Rb3Li2ScMo4O16 in No. 122 was studied in ML-r²SCAN with spin–orbit coupling, where its valence spin splitting equals 0.00 meV. KNaPtTe in No. 59 was studied in ML-r²SCAN with spin–orbit coupling, where its valence spin splitting equals 0.00 meV. Na2TlBi3Pb6F24 in No. 10 was studied in ML-r²SCAN with spin–orbit coupling, where its valence spin splitting equals 0.00 meV. Within ML-r²SCAN with spin–orbit coupling, Sr3LaH9 in No. 166 is found to have a valence spin splitting of 0.00 meV. Ca2MoO5 in Cmcm was studied in ML-r²SCAN with spin–orbit coupling, where its valence spin splitting equals 0.00 meV. Mg2ZrO4 in No. 55 was studied in ML-r²SCAN with spin–orbit coupling, where its valence spin splitting equals 0.00 meV. MgSb2N4 in No. 12 was studied in ML-r²SCAN with spin–orbit coupling, where its valence spin splitting equals 0.00 meV. Within ML-r²SCAN with spin–orbit coupling, Cs3PdBr5 in No. 127 is found to have a valence spin splitting of 0.00 meV. Within ML-r²SCAN with spin–orbit coupling, LiZrPtGa in No. 216 is found to have a valence spin splitting of 31.77 meV. Within ML-r²SCAN with spin–orbit coupling, Ba2Bi2Se5 in No. 46 is found to have a valence spin splitting of 56.30 meV. Zn2MgTeO6 in No. 12 was studied in ML-r²SCAN with spin–orbit coupling, where its valence spin splitting equals 0.00 meV. BiY2ScSe6 in No. 146 was studied in ML-r²SCAN with spin–orbit coupling, where its valence spin splitting equals 28.93 meV. Within ML-r²SCAN with spin–orbit coupling, AgBaBTe3 in No. 62 is found to have a valence spin splitting of 0.00 meV. Within ML-r²SCAN with spin–orbit coupling, ZnAuGaS3 in No. 1 is found to have a valence spin splitting of 13.99 meV. Mg3PN in No. 127 was studied in ML-r²SCAN with spin–orbit coupling, where its valence spin splitting equals 0.00 meV. Within ML-r²SCAN with spin–orbit coupling, MgGeSe2 in No. 11 is found to have a valence spin splitting of 0.00 meV.